Surrogate-model predictions

Compound	Functional	Work of separation per unit area [J/m^2]
cubic Cu3NbS4(100)/tetragonal K2MgH4(001) stack	ML-r2SCAN+rVV10	0.82
hexagonal C(0001)/cubic SrHg(111) stack	ML-r2SCAN+rVV10	0.62